Learned estimates of DFT results for real and hypothetical materials:

A Fe-on-Zr substitution in Zr2N2Se (space group P6_3/mmc, hexagonal) was studied in ML-r2SCAN with HSE06 band edges (remark: further charges may be stable), where its transition level above valence band (0/-1) equals 0.27 eV.
Within ML-DD-RSH-CAM, a N-on-O substitution in CaSO4 (space group Cmcm, orthorhombic) (remark: further charges may be stable) is found to have a transition level above valence band (0/-1) of 5.12 eV.
Mg on H's site in Ca6Cr2N6H (space group R-3) was studied in ML-DFT-HSE06 (remark: further charges may be stable), where its transition level above valence band (0/-1) equals 1.07 eV.
Within ML-DFT-HSE06, an O vacancy defect in ZnMnTa2O8 (space group C2, monoclinic) (remark: further charges may be stable) is found to have a transition level above valence band (0/-1) of 2.77 eV.
Within ML-r2SCAN with HSE06 band edges, a Pt-on-O substitution in AgAu(IO3)4 (space group P1, triclinic) (remark: further charges may be stable) is found to have a transition level above valence band (0/-1) of 2.01 eV.
Cu at an interstitial site in ordered W0.5Mo0.5S2 (space group Amm2, orthorhombic) was studied in ML-r2SCAN+rVV10 with HSE06 band edges (remark: further charges may be stable), where its transition level above valence band (0/-1) equals 1.56 eV.
Within ML-r2SCAN+rVV10 with HSE06 band edges, an I-on-S substitution in SrMgS4 (space group P4/nbm, tetragonal) (remark: further charges may be stable) is found to have a transition level above valence band (0/-1) of 1.13 eV.
A B-on-Bi substitution in RaBiO3 (space group R-3, rhombohedral) was studied in ML-DFT-HSE06 (remark: further charges may be stable), where its transition level above valence band (0/-1) equals 0.53 eV.
Within ML-DFT-HSE06, a Cu vacancy defect in Bi2CuSbSe5 (space group Pnma, orthorhombic) (remark: further charges may be stable) is found to have a transition level above valence band (0/-1) of 0.00 eV.
Fe on Sb's site in SbOF (space group Pnma) was studied in ML-r2SCAN+rVV10 with HSE06 band edges (remark: further charges may be stable), where its transition level above valence band (0/-1) equals 1.55 eV.
P vacancy in IrPTe (space group P213) was studied in ML-r2SCAN with HSE06 band edges (remark: further charges may be stable), where its transition level above valence band (0/-1) equals 1.22 eV.
Within ML-r2SCAN with HSE06 band edges, a Pt-on-Si substitution in SrSi2O6 (space group P-31m, trigonal) (remark: further charges may be stable) is found to have a transition level above valence band (0/-1) of 3.35 eV.